Estimates, from a fitted model

# ML-estimated zero-frequency dielectric constant; ML-estimated Debye temperature [K]; ML-estimated rigidity modulus [GPa]; ML-estimated total thermal conductivity [W/(cm K)]; ML-estimated E_g [eV]
Pr2Y2CuS7 | 17.2, 301, 34.2, 0.0118, 1.82
Sr2PrNbO6 | 32.6, 413, 61, 0.0171, 3.81
Sr3Sb2ZnO9 | 17.1, 392, 52, 0.0244, 4.16
KLa2NbO6 (P21/c) | 22.7, 355, 43.5, 0.0186, 4.16
Ba2Ho0.9Y0.1NbCe0.018O6.036 | 40.6, 438, 83, 0.0275, 3.80
PbTi0.67Hf0.33O3 | 277, 294, 44.9, 0.0166, 3.73
TaTiBiO6 | 106, 395, 67, 0.0162, 3.18
LiTaSiO4 | 11.2, 463, 65, 0.0305, 1.85